ML-BEEF-vdW, on RPBE's structures gives a monoclinic BiNbO4(001) slab (C2/c) a BEEF-vdW adsorption energy of OH of 1.65 eV.

ML-r2SCAN meta-GGA predicts that beryllium in copper at 500 K has a Gibbs energy of GB segregation of -0.41 eV.